According to ML-r²SCAN+rVV10, TiN(001) on MgWO4(010) (wolframite structure) (remark: this method failed a lab check) has a reversible work per unit area to separate the interface into two free surfaces of 0.81 J/m².

At the ML-r²SCAN+rVV10 level, Rh(001) deposited on W2C(101) (remark: this method failed a lab check) shows a reversible work per unit area to separate the interface into two free surfaces of 4.94 J/m².

According to ML-r²SCAN+rVV10, Zn(0001) deposited on NiGe(011) (remark: this method failed a lab check) has a reversible work per unit area to separate the interface into two free surfaces of 1.55 J/m².

At the ML-r²SCAN+rVV10 level, Re(0001) deposited on VB(111) (remark: this method failed a lab check) shows a reversible work per unit area to separate the interface into two free surfaces of 5.44 J/m².

At the ML-r²SCAN+rVV10 level, Ca(111) on Mo2N(001) (anti-anatase structure) (remark: this method failed a lab check) shows a reversible work per unit area to separate the interface into two free surfaces of 2.09 J/m².

At the ML-r²SCAN+rVV10 level, La(111) deposited on SnO2(101) (remark: this method failed a lab check) shows a reversible work per unit area to separate the interface into two free surfaces of 4.15 J/m².

According to ML-r²SCAN+rVV10, Sb(0001) deposited on TiSi(001) (remark: this method failed a lab check) has a reversible work per unit area to separate the interface into two free surfaces of 0.98 J/m².

At the ML-r²SCAN+rVV10 level, CoAl(110) deposited on Mo2C(101) (remark: this method failed a lab check) shows a reversible work per unit area to separate the interface into two free surfaces of 3.66 J/m².

According to ML-r²SCAN+rVV10, Cu3Au(111) deposited on KBr(110) (remark: this method failed a lab check) has a reversible work per unit area to separate the interface into two free surfaces of 0.47 J/m².

At the ML-r²SCAN+rVV10 level, Re(0001) deposited on Al-terminated Ti3AlC2(0001) (remark: this method failed a lab check) shows a reversible work per unit area to separate the interface into two free surfaces of 4.22 J/m².

According to ML-r²SCAN+rVV10, Cu(111) on CaO(110) (rock salt structure) (remark: this method failed a lab check) has a reversible work per unit area to separate the interface into two free surfaces of 1.43 J/m².

At the ML-r²SCAN+rVV10 level, In(101) deposited on CaCO3(10−14) (remark: this method failed a lab check) shows a reversible work per unit area to separate the interface into two free surfaces of 0.37 J/m².

According to ML-r²SCAN+rVV10, Ru(0001) deposited on graphite-structured C(0001) (remark: this method failed a lab check) has a reversible work per unit area to separate the interface into two free surfaces of 0.87 J/m².

At the ML-r²SCAN+rVV10 level, CoAl(110) deposited on KBr(001) (remark: this method failed a lab check) shows a reversible work per unit area to separate the interface into two free surfaces of 0.33 J/m².

At the ML-r²SCAN+rVV10 level, Ni(001) on LiTaO3(10−10) (lithium niobate structure) (remark: this method failed a lab check) shows a reversible work per unit area to separate the interface into two free surfaces of 1.50 J/m².

At the ML-r²SCAN+rVV10 level, CuAu(101) deposited on Al-terminated Ti2AlC(0001) (remark: this method failed a lab check) shows a reversible work per unit area to separate the interface into two free surfaces of 2.96 J/m².

At the ML-r²SCAN+rVV10 level, CuPd(110) on LiAlO2(100) (γ-LiAlO2 structure) (remark: this method failed a lab check) shows a reversible work per unit area to separate the interface into two free surfaces of 0.68 J/m².

At the ML-r²SCAN+rVV10 level, Cu3Au(111) deposited on W2C(101) (remark: this method failed a lab check) shows a reversible work per unit area to separate the interface into two free surfaces of 3.22 J/m².

According to ML-r²SCAN+rVV10, Ni(001) on Al-ended Ti2AlC(0001) (211 MAX structure) (remark: this method failed a lab check) has a reversible work per unit area to separate the interface into two free surfaces of 4.58 J/m².

According to ML-r²SCAN+rVV10, Co(0001) deposited on BaO(001) (remark: this method failed a lab check) has a reversible work per unit area to separate the interface into two free surfaces of 0.97 J/m².

At the ML-r²SCAN+rVV10 level, Au(001) deposited on Pd2Si(11−21) (remark: this method failed a lab check) shows a reversible work per unit area to separate the interface into two free surfaces of 2.60 J/m².

At the ML-r²SCAN+rVV10 level, Ru(0001) deposited on HfSi2(111) (remark: this method failed a lab check) shows a reversible work per unit area to separate the interface into two free surfaces of 4.33 J/m².

At the ML-r²SCAN+rVV10 level, Pt(111) deposited on CoSi2(111) (remark: this method failed a lab check) shows a reversible work per unit area to separate the interface into two free surfaces of 4.25 J/m².

At the ML-r²SCAN+rVV10 level, K(110) on K-ended KMgF3(001) (cubic perovskite structure) (remark: this method failed a lab check) shows a reversible work per unit area to separate the interface into two free surfaces of 0.19 J/m².